Machine-learning estimates, not calculations

1. monoclinic gallium sesquioxide, vacancy–carbon defect pair (V_Ga–C_O): estimated HSE06 hybrid DFT binding energy (positive if they attract) (C_O(+2) + v_Ga(-3) → C_O–v_Ga(-1)) 3.88 eV
2. 4H-carborundum (No. 186), calcium–boron defect pair (Ca_Si–B_C): ML-estimated HSE06 hybrid DFT (remark: shallow levels aren't counted) transition level above valence band (-2/-3) 3.12 eV
3. elemental silicon, cobalt–antimony defect pair (Co_i–Sb_Si): ML-predicted HSE06 hybrid DFT (remark: shallow levels aren't counted) transition level above valence band (+2/+1) 0.74 eV
4. 2H-tungsten(IV) sulfide, vacancy–lanthanum defect pair (V_W–La_W): ML-estimated HSE06 hybrid DFT binding energy (positive if they attract) (La_W(-1) + v_W(0) → La_W–v_W(-1)) 2.26 eV
5. orthorhombic disilicon dinitride oxide, Sn_i diffusion, net charge +4: surrogate r2SCAN meta-GGA migration barrier 1.39 eV
6. GaP (F-43m), O migration by the interstitial mechanism, zinc-blende, charge -2: estimated r2SCAN meta-GGA migration barrier 1.77 eV
7. polar orthorhombic hafnium(IV) oxide (No. 29), potassium–iron defect pair (K_Hf–Fe_Hf): surrogate HSE06 hybrid DFT (remark: shallow levels aren't counted) transition level above valence band (0/-1) 1.11 eV
8. bulk 2H-tungsten(IV) selenide, S_i diffusion, doubly positive: ML-estimated r2SCAN meta-GGA migration barrier 1.09 eV
9. gallium monoarsenide, fluorine–oxygen defect pair (F_i–O_As): ML-HSE06 hybrid DFT binding energy (positive if they attract) (O_As(+1) + F_i(-1) → O_As–F_i(0)) 1.33 eV
10. alpha-aluminum(III) oxide, molybdenum–iron defect pair (Mo_Al–Fe_Al): surrogate HSE06 hybrid DFT binding energy (positive if they attract) (Fe_Al(0) + Mo_Al(+1) → Fe_Al–Mo_Al(+1)) 0.2 eV
11. aluminium nitride, nickel–cobalt defect pair (Ni_i–Co_i): ML-predicted HSE06 hybrid DFT (remark: shallow levels aren't counted) transition level above valence band (+2/+1) 1.94 eV
12. m-zirconium(IV) oxide, fluorine–beryllium defect pair (F_O–Be_Zr): ML-estimated HSE06 hybrid DFT (remark: shallow levels aren't counted) transition level above valence band (+1/-1) 1.18 eV
13. bixbyite In2O3 (Ia-3), Zr on In's site next to interstitial C: ML-predicted HSE06 hybrid DFT binding energy (positive if they attract) (between neutral defects) 0.33 eV
14. cubic scandium sesquioxide, nitrogen–zirconium defect pair (N_i–Zr_Sc): ML-estimated HSE06 hybrid DFT binding energy (positive if they attract) (between neutral defects) 3.17 eV
15. zinc-blende InP (F-43m), As on In's site next to B on In's site: ML-HSE06 hybrid DFT binding energy (positive if they attract) (Fermi level at mid-gap) 0.08 eV
16. gallium mononitride, sodium–fluorine defect pair (Na_Ga–F_N): ML-HSE06 hybrid DFT binding energy (positive if they attract) (F_N(+2) + Na_Ga(-1) → F_N–Na_Ga(+1)) 2.21 eV
17. anatase titanium(IV) oxide, hydrogen–sulfur defect pair (H_i–S_O): surrogate HSE06 hybrid DFT binding energy (positive if they attract) (between neutral defects) 0.14 eV
18. alpha-tin(II) oxide, lithium–arsenic defect pair (Li_Sn–As_Sn): ML-HSE06 hybrid DFT binding energy (positive if they attract) (between neutral defects) 0.93 eV
19. alpha-quartz silicon(IV) oxide (No. 154), vanadium interstitial adjacent to a boron-for-silicon substitution: estimated HSE06 hybrid DFT (remark: shallow levels aren't counted) transition level above valence band (0/-1) 6.94 eV
20. magnesium monoxide, zirconium–lanthanum defect pair (Zr_Mg–La_Mg): ML-HSE06 hybrid DFT binding energy (positive if they attract) (La_Mg(+1) + Zr_Mg(+2) → La_Mg–Zr_Mg(+3)) -0.79 eV
21. zinc monoxide, yttrium–copper defect pair (Y_Zn–Cu_Zn): ML-HSE06 hybrid DFT binding energy (positive if they attract) (Fermi level at the conduction band's bottom) 0.41 eV
22. indium gallium zinc oxide (No. 10), hydrogen–gallium defect pair (H_i–Ga_Zn), chemically ordered alloy: estimated HSE06 hybrid DFT binding energy (positive if they attract) (Ga_Zn(+1) + H_i(+1) → Ga_Zn–H_i(+2)) -0.49 eV
23. ordered Hf0.5Zr0.5O2 (No. 7), fluorine–silver defect pair (F_O–Ag_Zr), chemically ordered alloy: surrogate HSE06 hybrid DFT (remark: shallow levels aren't counted) transition level below conduction band (-2/-4) 0.1 eV
24. zirconium(IV) silicate (No. 141), fluorine–molybdenum defect pair (F_i–Mo_Si): ML-HSE06 hybrid DFT (remark: shallow levels aren't counted) transition level above valence band (+2/+1) 0.35 eV